BaCu₂O₄ (P4/n), V_{O} center
functional: ML-HSE
remark: further charges may be stable
E(+/0) - E_VBM: 1.2 eV